- Be3PuCsI6Cl6 in #4: ML-DFT-r2SCAN electronic part of the relative permittivity (εel) 3.64
- MnCaSb3 in #57: ML-DFT-r2SCAN rigidity modulus 23.4 GPa
- PdIr12Cu4Ga3Zn16 in #216: ML-DFT-r2SCAN unscreened plasma frequency 4.12 eV
- TaNi3/zinc sulfide (110) metal-semiconductor junction: ML-r2SCAN with HSE06 band edges (remark: this method failed a lab check) ΦBn 1.33 eV
- In4RbAs4 in #164: ML-DFT-r2SCAN unscreened plasma frequency 2.00 eV
- amorphous Si34Te54Se12: ML-DFT-HSE06 (remark: a learned potential made the glass) predicted E_gap (excl. tail states) 1.93 eV
- non-crystalline Sr0.8La0.2OxNy (N/(N+O) = 0.6): ML-r2SCAN+rVV10 (remark: a learned potential made the glass) mass density ρm 4.48 g/cc
- non-crystalline Al2O3-TiO2-La2O3 (42.5 mol% TiO2 and 7.1 mol% La2O3, balance Al2O3): ML-r2SCAN+rVV10 (remark: a learned potential made the glass) Young's modulus 136 GPa
- InRhMn2 in #216: ML-DFT-r2SCAN incompressibility 123 GPa
- amorphous As24S10Ge6Se60: an ML model of a learned potential ρ_mass 3.95 g/cc
- strontium fluoride (110)/scandium(0001) interface: ML-r2SCAN+rVV10 with HSE06 band edges ΦBn 1.79 eV
- Cs3Co2NbN4 in Cc: ML-DFT-r2SCAN predicted energy gap 1.00 eV
- Zn15AlMn5Hf3 in #12, (001) surface plane: ML-DFT-r2SCAN surface energy σ 1.44 J/m²
- K3CsSeO3 in #2: ML-r2SCAN and r2SCAN+rVV10 static k value 7.4
- single-layer gallium(II) sulfide contacted by yttrium(0001): ML-r2SCAN+rVV10 unrelaxed work of separation W_sep 5.50 J/m²
- Hg20Zn5As6P4Cl20 in #19: ML-r2SCAN+rVV10 predicted energy gap 1.61 eV
- yttrium scandate/silver tantalate, strained to K0.5Ag0.5TaO3 (001): an ML model of a dielectric-dependent hybrid with spin–orbit coupling (remark: this method failed a lab check) band offset CBM(AgTaO3) − CBM(YScO3) -2.75 eV
- Ni5InSe in P4/mmm, In and Ni on each other's sites, charge: 0: ML-DFT-r2SCAN energy cost of swapping two nearby atoms 1.70 eV
- CdAg2GeS2Se2 in #42: ML-GW (G0W0@HSE06) predicted energy gap 1.43 eV
- PaAc3P2N8 in #164, (01-11) surface plane: ML-DFT-r2SCAN ionization energy 3.53 eV
- SnAlInO5 in #10: ML-r2SCAN+rVV10 rigidity modulus 68 GPa
- Ga2Hf in #65: ML-DFT-r2SCAN incompressibility 117 GPa
- NaNbO3/AgTaO3 on LaAlO3(001): an ML model of a dielectric-dependent hybrid with spin–orbit coupling (remark: this method failed a lab check) band offset CBM(AgTaO3) − CBM(NaNbO3) 0.49 eV
- β-AlIn0.25Ga0.75O3/β-AlGaO3, strained to β-AlGaO3 (010): an ML model of a dielectric-dependent hybrid with spin–orbit coupling (remark: this method failed a lab check) band offset CBM(β-AlGaO3) − CBM(β-AlIn0.25Ga0.75O3) 0.56 eV